These calculated values have been blurred a little, so none is exact.

For a system consisting of a GaS/BiTeBr van der Waals heterostructure (remark: this method failed a lab check: barrier for holes), the approximate r2SCAN+rVV10 with HSE06 band edges hole barrier from the lower sheet into the upper is about -0.15 eV.
The entry for MoTeSe on PtTeSe (remark: this method failed a lab check: barrier for holes) records the approximate r2SCAN+rVV10 with HSE06 band edges hole barrier from the lower sheet into the upper as about 0.28 eV.
[approximate r2SCAN+rVV10 with HSE06 band edges] The hole barrier from the lower sheet into the upper for WSeTe on WSi2N4 (remark: this method failed a lab check: barrier for holes) is about -1.09 eV.
Note on a Sb2Te2Se/PtSTe van der Waals heterostructure (remark: this method failed a lab check: barrier for holes): hole barrier from the lower sheet into the upper with approximate r2SCAN+rVV10 with HSE06 band edges is 0.0 eV.
We report the approximate r2SCAN+rVV10 with HSE06 band edges hole barrier from the lower sheet into the upper for a PtS2/MoS2 van der Waals heterostructure (remark: this method failed a lab check: barrier for holes) as about 0.81 eV.
As for a MoSe2/BiClTe van der Waals heterostructure (remark: this method failed a lab check: barrier for holes), the hole barrier from the lower sheet into the upper with approximate r2SCAN+rVV10 with HSE06 band edges comes out at about -0.1 eV.
Property: hole barrier from the lower sheet into the upper; system: a SiH/Bi2Se3 van der Waals heterostructure (remark: this method failed a lab check: barrier for holes); approximate r2SCAN+rVV10 with HSE06 band edges value: -1.20 eV.
